Estimated by a model fitted to DFT

{"compound": "hexagonal CdS(112̄0) covered by Sc₂Te₃(001)", "method": "surrogate r2SCAN+rVV10", "work of separation per unit area [J/m²]": 0.42}
{"compound": "InP(110) covered by Nb(110)", "method": "surrogate r2SCAN+rVV10", "remark": "this method failed a lab check: work of separation", "work of separation per unit area [J/m²]": 2.79}
{"compound": "PrMg(110) covered by Pd₅B₂(100)", "method": "surrogate r2SCAN+rVV10", "work of separation per unit area [J/m²]": 3.06}
{"compound": "Lu(101̄1) covered by MnPd(101)", "method": "surrogate r2SCAN+rVV10", "work of separation per unit area [J/m²]": 3.4}
{"compound": "Ti-ended 312 MAX-type Ti₃SiC₂(0001)/Tl(0001) interface", "method": "surrogate r2SCAN+rVV10", "remark": "this method has passed no lab check, and failed one on pairs that react", "interface separation energy [J/m²]": 2.36}
{"compound": "Sr₂Si(100) covered by Er(0001)", "method": "surrogate r2SCAN+rVV10", "remark": "this method failed a lab check: work of separation", "work of separation per unit area [J/m²]": 1.26}
{"compound": "Re(101̄1) covered by Hf₅Te₄(100)", "method": "surrogate r2SCAN+rVV10", "work of separation per unit area [J/m²]": 2.54}
{"compound": "InNbO₄(010) covered by bcc W(110)", "method": "surrogate r2SCAN+rVV10", "remark": "this method failed a lab check: work of separation", "work of separation per unit area [J/m²]": 2.13}
{"compound": "TaB(001) covered by ThTe(110)", "method": "surrogate r2SCAN+rVV10", "work of separation per unit area [J/m²]": 2.52}
{"compound": "CuAl₂(110) covered by NiSi₂(111)", "method": "surrogate r2SCAN+rVV10", "work of separation per unit area [J/m²]": 2}
{"compound": "RbSmS₂(101̄4) covered by Nb₃Ge(110)", "method": "surrogate r2SCAN+rVV10", "remark": "this method failed a lab check: work of separation", "work of separation per unit area [J/m²]": 1.73}
{"compound": "TcP₃(100) covered by 1T'-MoTe₂(001)", "method": "surrogate r2SCAN+rVV10", "remark": "this method failed a lab check: work of separation", "work of separation per unit area [J/m²]": 0.45}
{"compound": "Zr₃Te(100) covered by NbIr₃(110)", "method": "surrogate r2SCAN+rVV10", "work of separation per unit area [J/m²]": 4.8}
{"compound": "ZnO₂H₂(001) covered by B₆As(0001)", "method": "surrogate r2SCAN+rVV10", "work of separation per unit area [J/m²]": 2.6}
{"compound": "Au(100) covered by PrMg₂(111)", "method": "surrogate r2SCAN+rVV10", "work of separation per unit area [J/m²]": 2.95}
{"compound": "Pnma BaSi2O5(100) on P-3m1 Pr2O2S(0001)", "method": "surrogate r2SCAN+rVV10", "work of separation per unit area [J/m²]": 0.46}